A fitted model's guesses for possibly hypothetical materials.

When a (010)-oriented Cs$_{7}$Fe$_{4}$Te$_{8}$ surface [Pc] (from the bulk band edges) is calculated with ML-r2SCAN+rVV10, the valence band maximum below the vacuum level is 3.1 eV.

We ran ML-DFT-r2SCAN on a (110)-oriented Na$_{2}$ScPuS$_{4}$ surface [P2/m] (from the bulk band edges) and found that its valence band maximum below the vacuum level is 4.2 eV.

When a (010)-oriented La$_{4}$AmIn$_{4}$Co$_{3}$O$_{20}$ surface [P-1] (from the bulk band edges) is calculated with ML-r2SCAN+U+rVV10, the valence band maximum below the vacuum level is 5.6 eV.

When the (410) surface of SrSnO2 [Pbca] (from the bulk band edges) is calculated with ML-DFT-HSE06, the valence band maximum below the vacuum level is 4.7 eV.

We ran ML-DFT-HSE06 on the (100) surface of SrSnS2 [P21/c] (from the bulk band edges) and found that its valence band maximum below the vacuum level is 5.4 eV.

When the (100) surface of OsP2 [Cmce] (from the bulk band edges) is calculated with ML-DFT-r2SCAN, the valence band maximum below the vacuum level is 5.3 eV.

When a (101)-oriented Mg$_{3}$AlP$_{3}$ surface [Pnma] (from the bulk band edges) is calculated with ML-DFT-HSE06, the valence band maximum below the vacuum level is 4.3 eV.

When the (100) surface of Sc2HfO5 [Cmcm] (from the bulk band edges) is calculated with ML-DFT-HSE06, the valence band maximum below the vacuum level is 7.0 eV.

We ran ML-DFT-r2SCAN on the (101) surface of Ca3Sc2N4 [C2/c] (from the bulk band edges) and found that its valence band maximum below the vacuum level is 2.9 eV.

We ran ML-DFT-r2SCAN on a (001)-oriented Ag$_{2}$Ga$_{2}$Se$_{3}$S surface [C2] (from the bulk band edges) and found that its valence band maximum below the vacuum level is 5.7 eV.

We ran ML-DFT-r2SCAN on the (110) surface of BaGa4O7 [C2/c] (from the bulk band edges) and found that its valence band maximum below the vacuum level is 6.2 eV.

We ran ML-DFT-HSE06 on the (010) surface of Mg3Fe2O5 [P-1] (from the bulk band edges) and found that its valence band maximum below the vacuum level is 3.9 eV.

We ran ML-DFT-HSE06 on a (110)-oriented YThO$_{3}$I surface [P4/nmm] (from the bulk band edges) and found that its valence band maximum below the vacuum level is 6.3 eV.

When a (10-13)-oriented Cs$_{6}$CdSe$_{4}$ surface [P6$_{3}$mc] (from the bulk band edges) is calculated with ML-DFT-r2SCAN, the valence band maximum below the vacuum level is 2.9 eV.

We ran ML-r2SCAN+rVV10 on a (010)-oriented Zn$_{2}$BeSe$_{3}$ surface [Imm2] (from the bulk band edges) and found that its valence band maximum below the vacuum level is 5.9 eV.

When a (02-21)-oriented YBiCr$_{2}$O$_{6}$ surface [R3] (from the bulk band edges) is calculated with ML-DFT-HSE06, the valence band maximum below the vacuum level is 5.9 eV.

When a (110)-oriented GeAs$_{4}$Se$_{8}$ surface [F-43m] (from the bulk band edges) is calculated with ML-DFT-r2SCAN, the valence band maximum below the vacuum level is 5.3 eV.

When the (001) surface of CsGaH2Se2O [P-1] (from the bulk band edges) is calculated with ML-r2SCAN+rVV10, the valence band maximum below the vacuum level is 4.8 eV.

We ran ML-DFT-HSE06 on a (100)-oriented Sr$_{2}$Mn$_{2}$As$_{2}$O surface [C2/m] (from the bulk band edges) and found that its valence band maximum below the vacuum level is 3.8 eV.

When the (211) surface of GeB3 [Imma] (from the bulk band edges) is calculated with ML-DFT-r2SCAN, the valence band maximum below the vacuum level is 5.7 eV.

We ran ML-r2SCAN+rVV10 on the (100) surface of In3GaSb4 [P-43m] (from the bulk band edges) and found that its valence band maximum below the vacuum level is 4.5 eV.

When a (201)-oriented CaAlF$_{5}$ surface [P2$_{1}$2$_{1}$2$_{1}$] (from the bulk band edges) is calculated with ML-DFT-r2SCAN, the valence band maximum below the vacuum level is 9.5 eV.

We ran ML-r2SCAN+rVV10 on the (11-20) surface of Ge4Te3S [R3m] (from the bulk band edges) and found that its valence band maximum below the vacuum level is 4.5 eV.